Predictions of a model fitted to DFT for materials that may not exist (not calculations).

[ML-r2SCAN] Zn2Pt3La (space group P6/mmm, no. 191): smallest intraband plasma frequency = 3.77 eV
[ML-r2SCAN] AlRh4Zn3La2 (space group P-4m2, no. 115): smallest intraband plasma frequency = 2.83 eV
[ML-r2SCAN] Pb2CoZr3 (space group P2/m, no. 10): smallest intraband plasma frequency = 1.69 eV
[ML-r2SCAN] TiMnO (space group P1, no. 1): smallest intraband plasma frequency = 0.71 eV
[ML-r2SCAN] SnGaLa2 (space group Amm2, no. 38): smallest intraband plasma frequency = 1.49 eV
[ML-r2SCAN] Ga7Zr10 (space group P-31m, no. 162): smallest intraband plasma frequency = 1.66 eV
[ML-r2SCAN] PtFe3CrO10 (space group Immm, no. 71): smallest intraband plasma frequency = 0.91 eV
[ML-r2SCAN] Pt3LaAs (space group I4mm, no. 107): smallest intraband plasma frequency = 3.43 eV